Machine-learning estimates, not calculations

Task: estimate the ML-estimated r²SCAN+rVV10 result for Sc(0001) on a VSi-terminated A15-structured V3Si(001) substrate (remark: this method has passed no lab check, and failed one on pairs that react).
Answer: work of separation 3.76 J/m²

Q: What does ML-estimated r²SCAN+rVV10 give for trigonal SiO2(10-10) with a Sr4P2O(101) overlayer?
A: The work of separation is 2.03 J/m².

Q: What does ML-estimated r²SCAN+rVV10 give for Li(100) with a VNi3(112) overlayer?
A: The work of separation is 2.23 J/m².

Q: What does ML-estimated r²SCAN+rVV10 give for Ba2ZnN2(001) with a RuSb2(110) overlayer?
A: The work of separation is 0.91 J/m².

Task: estimate the ML-estimated r²SCAN+rVV10 result for W2C(101) with a Ti2AlN(10-10) overlayer.
Answer: work of separation 3.39 J/m²

Task: estimate the ML-estimated r²SCAN+rVV10 result for Fm-3m TaC(100) on Pm-3m CoAl(100).
Answer: work of separation 4.29 J/m²

Task: estimate the ML-estimated r²SCAN+rVV10 result for Nb4O5(101) with a ZrSi(111) overlayer.
Answer: work of separation 2.48 J/m²

Task: estimate the ML-estimated r²SCAN+rVV10 result for F-43m BeTe(110) on P-4m2 InGaP2(112) [zincblende (110)].
Answer: work of separation 1.51 J/m²

Q: What does ML-estimated r²SCAN+rVV10 give for Ca2PI(0001) with an YGa2(10-11) overlayer (remark: this method failed a lab check: work of separation)?
A: The work of separation is 0.3 J/m².

Q: What does ML-estimated r²SCAN+rVV10 give for TbMg(110) with a Cr3Si(110) overlayer?
A: The work of separation is 3.2 J/m².

Task: estimate the ML-estimated r²SCAN+rVV10 result for HfW2(110) with a Ti3O(10-11) overlayer.
Answer: work of separation 4.87 J/m²

Task: estimate the ML-estimated r²SCAN+rVV10 result for SrMg(111) with a TbZn(100) overlayer.
Answer: work of separation 1.61 J/m²

Q: What does ML-estimated r²SCAN+rVV10 give for Tm2O3(110) with a ZrS3(001) overlayer?
A: The work of separation is 0.53 J/m².

Task: estimate the ML-estimated r²SCAN+rVV10 result for Nb21S8(100) with a WSi2(101) overlayer.
Answer: work of separation 3.45 J/m²

Q: What does ML-estimated r²SCAN+rVV10 give for Fe(100) with a Pt2Si3(10-10) overlayer?
A: The work of separation is 3.93 J/m².

Task: estimate the ML-estimated r²SCAN+rVV10 result for BaZrO3(100) with a RbGeI3(100) overlayer.
Answer: work of separation 0.62 J/m²

Task: estimate the ML-estimated r²SCAN+rVV10 result for Zr(0001) on a rutile-structured IrO2(101) substrate (remark: this method has passed no lab check, and failed one on pairs that react).
Answer: work of separation 6.42 J/m²

Task: estimate the ML-estimated r²SCAN+rVV10 result for Co2MnAl(100) with a Zr5Te4(110) overlayer.
Answer: work of separation 1.97 J/m²

Q: What does ML-estimated r²SCAN+rVV10 give for CoSn(20-21) with an Ir(100) overlayer?
A: The work of separation is 4.16 J/m².

Task: estimate the ML-estimated r²SCAN+rVV10 result for I4/mmm NbGa3(001) on P-4m2 Si3Ge(110) [diamond structure (100)] (remark: this method failed a lab check: work of separation).
Answer: work of separation 2.99 J/m²

Q: What does ML-estimated r²SCAN+rVV10 give for PrPt2(111) with a NbRu(110) overlayer?
A: The work of separation is 3.55 J/m².

Q: What does ML-estimated r²SCAN+rVV10 give for MoP2(021) with a Cu(111) overlayer?
A: The work of separation is 2.75 J/m².

Q: What does ML-estimated r²SCAN+rVV10 give for Na2PtO2(011) with a ScS(100) overlayer (remark: this method failed a lab check: work of separation)?
A: The work of separation is 0.5 J/m².

Task: estimate the ML-estimated r²SCAN+rVV10 result for TiO2(101) [P4_2/mnm] with a ScCl3(0001) overlayer.
Answer: work of separation 0.24 J/m²

Q: What does ML-estimated r²SCAN+rVV10 give for P21/m ZrS3(001) on C2/m AlNbO4(001)?
A: The work of separation is 0.25 J/m².

Task: estimate the ML-estimated r²SCAN+rVV10 result for Fm-3m Co2FeAl(110) on Cmcm ScGe2(010).
Answer: work of separation 3.32 J/m²

Task: estimate the ML-estimated r²SCAN+rVV10 result for OsP2(101) with a CsBr(100) overlayer.
Answer: work of separation 0.46 J/m²

Task: estimate the ML-estimated r²SCAN+rVV10 result for TlBiS2(01-12) with a Pt(100) overlayer (remark: this method failed a lab check: work of separation).
Answer: work of separation 2.26 J/m²

Task: estimate the ML-estimated r²SCAN+rVV10 result for Fe(110) with a TiH2(101) overlayer.
Answer: work of separation 3.71 J/m²

Task: estimate the ML-estimated r²SCAN+rVV10 result for InGaAs2(112) [zincblende (110)] with a CuAu3(100) overlayer (remark: this method failed a lab check: work of separation).
Answer: work of separation 1.61 J/m²

Q: What does ML-estimated r²SCAN+rVV10 give for CaZrO3(010) with a BiInO3(010) overlayer?
A: The work of separation is 1.27 J/m².

Q: What does ML-estimated r²SCAN+rVV10 give for P63/mmc Ta2AlC(0001) on R-3m TlBiTe2(0001) (remark: this method failed a lab check: work of separation)?
A: The work of separation is 1.15 J/m².